{"formula": "(11-20)-oriented rhombohedral Ba2TiNbS6 surface", "sg": "R-3m", "xc": "ML-r2SCAN", "specific surface energy [J m⁻²]": 0.41}
{"formula": "CaGaCrO4", "sg": "Imma", "case": "(110) surface", "xc": "ML-r2SCAN", "specific surface energy [J m⁻²]": 1.04}
{"formula": "(150)-oriented orthorhombic MgGaAl2GeN5 surface", "sg": "C2221", "xc": "ML-r2SCAN", "specific surface energy [J m⁻²]": 2.24}
{"formula": "CrVBO5", "sg": "C2/c", "case": "(100) surface", "xc": "ML-PBEsol", "specific surface energy [J m⁻²]": 0.85}